In (101)–SrF2 (110) interface by ML-r²SCAN+rVV10 (remark: this method failed a lab check) -> separation work 0.38 J m-2
PtBi/AlN (000-1) interface by ML-r2SCAN -> γ_int 2.02 J m-2
YCu2As2O4Te2 (C2/m) by ML-r2SCAN -> heat of formation -1.38 eV atom⁻¹
orthorhombic Sr2Si (100)/rhombohedral Sb2TeSe2 (0001) interface by ML-r²SCAN+rVV10 (remark: this method failed a lab check) -> ideal work of separation (W_sep) 0.95 J m-2